These calculated values have been blurred a little, so none is exact

Within approximate HSE06, a single Si vacancy paired with the Li interstitial at nearest-neighbour distance in silicon (remark: the atom fills the vacancy; the host may rearrange around v_Si(-2)) is found to have a binding energy (attraction positive) for v_Si(-2) + Li_i(+1) → v_Si–Li_i(-1) of 1.5 eV. Within approximate HSE06, a V_Al vacancy beside substitutional C on the Al sublattice in α-Al2O3 (remark: v_Al can rearrange into a lower defect) is found to have a binding energy (positive if they attract) (C_Al(+1) + v_Al(-2) → C_Al–v_Al(-1)) of 2.19 eV. One Ga atom in place of a host Hf atom with W at a site normally held by Hf as its nearest neighbour in HfZrO4 (Pc) (an ordered alloy) was studied in approximate HSE06 (remark: a level of Ga_Hf–W_Hf may be missing), where its binding energy of the pair in charge state +2 equals 0.22 eV. Si on Hf's site next to interstitial H in o-HfO2 (Pca21) was studied in approximate HSE06, where its binding energy of the +1 complex equals 0.91 eV. Within approximate HSE06, the O_N substitutional defect with Si at a site normally held by Ga as its nearest neighbour in wurtzite GaN (P63mc) is found to have a stabilization energy of the pair in O_N(+1) + Si_Ga(+1) → O_N–Si_Ga(+2) of -1.24 eV. Chlorine substituting for oxygen paired with gallium replacing a zirconium atom in monoclinic ZrO2 (P21/c) was studied in approximate HSE06, where its binding energy evaluated at mid-gap equals 1.28 eV. Within approximate HSE06, the Al_Si-Be_Si complex in 4H-SiC (P63mc) is found to have a binding energy of the 0 complex of -0.04 eV. Within approximate HSE06, a nearest-neighbor pair of a Mg atom occupying a Zn site and substitutional Li on the Zn sublattice in crystalline InGaZnO4, with Ga and Zn ordered in rows is found to have a binding energy associated with Li_Zn(+1) + Mg_Zn(0) → Li_Zn–Mg_Zn(+1) of -0.14 eV. The nearest-neighbour configuration of one Si atom in place of a host As atom and a single Sn atom replacing Ga in zinc-blende GaAs was studied in approximate HSE06, where its binding energy for E_F pinned at the valence band's top equals 0.35 eV.